Estimates, from a fitted model

# ML-estimated static dielectric constant; ML-estimated thermal conductivity [W/m·K]
B₀.₄₂Ga₀.₅₈N: 9.8 21
Cu₃HgNb₂S₉: 11.2 1.2
NbGdTiO6: 31.4 2.4
Zn2GeS4: 8.8 3.5
orthorhombic AsOCl₃ (Pnma, #62): 4.56 1.1
Mg₃Sb₁.₁₅Bi₀.₈₅: 29.9 1.3
BaSnOSe₂: 16.2 1.0
K₀.₉₂Rb₀.₀₈TmF₄: 6.7 2.4
In4GePbSe6S3: 19.0 0.61
TaCu₂SbO₆: 19.4 2.8
Si₃Ni₂SO₁₀: 5.9 4.5
TmAg2SF3: 13.0 0.78
Sm₂Zn(SO₄)₂(IrO₃)₂: 9.6 2.2
Ba₃O₄: 20.1 1.3
SrZrTeS₆: 15.3 1.4
CsErW₂O₈: 12.7 2.3